All results below come from a machine-learned surrogate that estimates what the named method would give; none is a calculation or measurement. Some random noise has been added.

The segregation energy (negative when the best interface site is more stable than a site inside the semiconductor) for a single Sc interstitial at the boundary between Si(001) and a film of MoN (remark: an idealized interface), according to ML-predicted r2SCAN, is -2.95 eV.
If ML-predicted r2SCAN is used for the TaC/Si(001) heterointerface hosting one In atom in place of a host Si atom (remark: an idealized interface), the resulting segregation energy (negative when the best interface site is more stable than a site inside the semiconductor) is about -1.4 eV.
For interstitial Cr placed at the Hf2Pd-on-Si(001) interface (remark: an idealized interface), the interfacial dopant segregation energy expected from ML-predicted r2SCAN is -2.61 eV.
Within ML-predicted r2SCAN, the segregation energy (dopant energy at the best interface site minus that inside the semiconductor) for the O_i defect at the interface between Sr and Si(001) (remark: an idealized interface) comes to -2.5 eV.
If ML-predicted r2SCAN is used for the Cu_i defect at the boundary between Si(001) and a film of Ga0.9Al0.1O1.5 (remark: an idealized interface; a learned potential made the glass), the resulting segregation energy (minimum dopant energy over interface sites minus its energy within the semiconductor) is -0.17 eV.
We report the ML-predicted r2SCAN bulk-to-interface segregation energy for ScNi5 on SiGe(110) with a single Pt interstitial at the interface (remark: an idealized interface) as -1.8 eV.
Note on one B atom in place of a host Ge atom at the interface that Ge(111) forms with BaSi (remark: an idealized interface): bulk-to-interface segregation energy with ML-predicted r2SCAN is about -0.3 eV.
Method: ML-predicted r2SCAN; property: segregation energy (best interface site versus semiconductor bulk, negative values favour pile-up); structure: a substitutional As atom placed at the Gd3Si5 (AlB2 type with ordered vacancies)-on-Ge(001) interface (remark: an idealized interface); value: about -1.97 eV.
With ML-predicted r2SCAN, the segregation energy (dopant energy at the best interface site minus that inside the semiconductor) for the Sn_Si substitutional defect at an interface site in the Zr3Cu4Si2/Si(110) stack (remark: an idealized interface) is -0.82 eV.
Applied to an interstitial Co atom located at the Si(110)/ErSi boundary (remark: an idealized interface), ML-predicted r2SCAN gives the interface segregation energy as -1.75 eV.
The predicted segregation energy (dopant energy at the best interface site minus that inside the semiconductor) for a single Mg atom replacing Si sitting between the YZn film and the Si(110) surface (remark: an idealized interface), using ML-predicted r2SCAN, is -3.0 eV.
The ML-predicted r2SCAN functional places the minimum segregation energy (interface minus semiconductor interior, at the most favourable site) for interstitial Ag sitting between the Y5Ge3 film and the Si(001) surface (remark: an idealized interface) at -3.3 eV.
